Crystal; Space group; System; Method; Remark; Result
CdAg2SiTe4; I-42m, No. 121; Ba-on-Ag substitution (Ba_{Ag}), in the growth that favours it most; ML-r²SCAN+rVV10 with HSE06 band edges; further charges may be stable; ΔE_f(q = -1) with the Fermi energy at the VBM 3.85 eV
Y4P3; I-43d, No. 220; -; ML-r²SCAN+rVV10; -; Poisson ratio 0.276
Ba2SmIrO6; Fm-3m; -; ML-r²SCAN; -; dip reflectance 11.2 %
Rh3Pd2BiSc4; P4/mmm, No. 123; -; ML-r²SCAN; -; intensity reflection coefficient at 550 nm 42.7 %
MnHf8; I4/m, No. 87; -; ML-r²SCAN; -; intensity reflection coefficient at 633 nm 55.0 %
Fe4Pd5Au; C2/m; -; ML-r²SCAN; -; smallest principal plasma frequency 4.96 eV
AlSm2H4ClO5F2; Ibam, No. 72; -; ML-r²SCAN+rVV10; 4f levels left out; predicted band gap volume deformation potential -1.93 eV
Zr2CN4; P-3m1, No. 164; -; ML-r²SCAN+SOC; -; linear spin-splitting coefficient of the conduction band 0.0000 eV Å
Cmcm SrSn(010) on F-43m AlP(100); -; -; ML-r²SCAN+rVV10; -; interface dipole potential -2.76 eV
NiCs4Br6; R-3c, No. 167; -; ML-r²SCAN+rVV10; -; vibrational contribution to the free energy at 100 K 2.7 meV atom⁻¹
Hf6Sc14Ni3C10S7; P-6m2; -; ML-r²SCAN; -; absorptive part of the interband relative permittivity at 0.5 eV 29.6
Ac2AsH2Cl; P-3m1; -; ML-HSE06; -; predicted direct gap E_g^dir 2.24 eV